Surrogate-model predictions

[ML-predicted r2SCAN+rVV10] YCu₅(112̄1) (P6/mmm)/hafnium dihydride (101) (I4/mmm) junction: interface separation energy = 2.3 J/m2
[ML-predicted r2SCAN+rVV10] P213 PtAl(110) on Fd-3m ZnAl2S4(110) (remark: this method failed a lab check: work of separation): interface separation energy = 1.17 J/m2
[ML-predicted r2SCAN+rVV10] trivanadium silicide (100) (Pm3̄n)/niobium arsenide (001) (I4₁md) junction: interface separation energy = 5 J/m2
[ML-predicted r2SCAN+rVV10] zirconium carbide (110) covered by platinum(111) (remark: this method has passed no lab check, and failed one on pairs that react): work of interfacial separation per unit area = 4.92 J/m2